Estimates, from a fitted model

# ML-estimated forbidden gap [eV]; ML-estimated bulk modulus [GPa]
CdGeSi0.12P1.88 1.82 79
SAs2 1.77 13
Mg3PN 1.61 90
Te2SbS1.83Se0.17I3 1.31 16
GeBrO 3.81 17
NiMgEuN2 0.88 100
Mg4CsP3 1.98 34
ZnNb2SiO8 4.09 160